Machine-learning estimates, not calculations

With surrogate HSE06, we obtain for Ag on Ga's site next to C on N's site in wurtzite GaN (space group P63mc) (remark: shallow levels aren't counted) a transition level below conduction band (+4/+3) of 2.59 eV. Calculations on Be on Hf's site next to interstitial C in monoclinic HfO2 (space group P21/c) with surrogate HSE06 (remark: shallow levels aren't counted) yield a transition level below conduction band (0/-1) of 1.81 eV. With ML-predicted HSE06, we obtain for a vacancy of O next to interstitial N in monoclinic ZrO2 (space group P21/c) (remark: shallow levels aren't counted) a transition level below conduction band (+3/+1) of 3.43 eV. With ML-HSE06, we obtain for the In–Te complex (In_{Ge}–Te_{O}) in rutile germanium oxide (space group #136) (remark: shallow levels aren't counted) a transition level below conduction band (+3/+1) of 2.76 eV. With ML-predicted HSE06, we obtain for the In–Mn complex (In_{C}–Mn_{Si}) in 4H-carborundum (remark: shallow levels aren't counted) a transition level below conduction band (-1/-2) of 0.46 eV.